Estimates for ideal, clean interfaces

crystal & method & remark & work of separation [J/m²] \\
\hline
SrNb$_4$O$_6$(001) on a TaMoN(001) substrate & surrogate r2SCAN+rVV10 & - & 2.54 \\
Ba$_2$SnO$_4$(001) on a KAuO$_2$(010) substrate & surrogate r2SCAN+rVV10 & - & 0.35 \\
Pnnm CuSe2(010) on I4/mcm Fe2B(001) & surrogate r2SCAN+rVV10 & - & 2.6 \\
Ag(110) on a Sb$_2$Se$_3$(100) substrate & surrogate r2SCAN+rVV10 & this method failed a lab check: work of separation & 0.76 \\
Pm-3m YZn(110) on C2/m CuAl(11-2) & surrogate r2SCAN+rVV10 & - & 2.81 \\
NiSi$_2$(110) on a TiAl(110) substrate & surrogate r2SCAN+rVV10 & - & 3 \\
CsAgO(110) on a Ba$_3$V$_2$O$_8$(01-15) substrate & surrogate r2SCAN+rVV10 & - & 0.46 \\
orthorhombic perovskite BaTiO$_3$(100) on a La$_2$O$_2$Se(01-11) substrate & surrogate r2SCAN+rVV10 & - & 1.49 \\
NbSe$_2$(0001) on a TiB(001) substrate & surrogate r2SCAN+rVV10 & - & 2.27 \\
Fm-3m HfC(100) on R-3m TlBiTe2(0001) & surrogate r2SCAN+rVV10 & this method failed a lab check: work of separation & 0.46 \\
La$_3$TaO$_7$(100) on a Sr$_2$ZnN$_2$(001) substrate & surrogate r2SCAN+rVV10 & - & 1.06 \\
ZrRh$_3$(111) on a LaSn$_3$(100) substrate & surrogate r2SCAN+rVV10 & - & 3.3 \\
Li$_2$O(111) on a Na$_2$O(111) substrate & surrogate r2SCAN+rVV10 & - & 0.65 \\
P-6m2 TaN(10-10) on Fm-3m ScN(100) & surrogate r2SCAN+rVV10 & this method failed a lab check: work of separation & 1.06 \\
Pb(001) on KBr(001) (rock salt structure) & surrogate r2SCAN+rVV10 & this method failed a lab check: a work of adhesion's change between two substrates & 0.27 \\
Fm-3m Co2MnGa(100) on Pnma Mg2SiO4(101) & surrogate r2SCAN+rVV10 & this method failed a lab check: work of separation & 1.52 \\
Pmmn Cu3Sn(100) on Pm-3m Pd3Sn(111) & surrogate r2SCAN+rVV10 & - & 2.89 \\
C2/m CuAl(11-2) on Fm-3m Ni(111) & surrogate r2SCAN+rVV10 & - & 3.76 \\
Ca$_2$SnO$_4$(010) on a KrF$_2$(112) substrate & surrogate r2SCAN+rVV10 & - & 1.78 \\
Nb$_2$Se(100) on a Ge$_3$N$_4$(10-10) substrate & surrogate r2SCAN+rVV10 & this method failed a lab check: work of separation & 2.06 \\
Ru(0001) on a Co$_2$MnGe(110) substrate & surrogate r2SCAN+rVV10 & - & 4.8 \\
HfB$_2$(10-11) on a TiB(210) substrate & surrogate r2SCAN+rVV10 & - & 4.1 \\
Pb(100) on a Mo$_3$Ge(100) substrate & surrogate r2SCAN+rVV10 & - & 2.38 \\
Ir(110) on a hexagonal NbN(10-10) substrate & surrogate r2SCAN+rVV10 & - & 3.19 \\
V(110) on a TiSi$_2$(010) [Fddd] substrate & surrogate r2SCAN+rVV10 & - & 3.95 \\
Ni$_5$Ge$_3$(100) on an IrO$_2$(100) substrate & surrogate r2SCAN+rVV10 & - & 2.75 \\
Rh(111)/Ni$_2$Si(100) (Co2Si type) & surrogate r2SCAN+rVV10 & this method has passed no lab check, and failed one on pairs that react & 4.3 \\
LaNi$_2$(111) on an YAg(111) substrate & surrogate r2SCAN+rVV10 & - & 2.62 \\
Sb$_2$Te$_2$Se(0001) on a Rb$_2$O(111) substrate & surrogate r2SCAN+rVV10 & - & 0.34 \\
P21/c NdS2(010) on Cmme Pb2OClF(010) & surrogate r2SCAN+rVV10 & - & 0.71 \\
SrAg$_5$(0001) on a SmRh(110) substrate & surrogate r2SCAN+rVV10 & - & 2.07 \\
LiTa$_3$O$_8$(110) on a TbPO$_4$(110) substrate & surrogate r2SCAN+rVV10 & - & 0.71 \\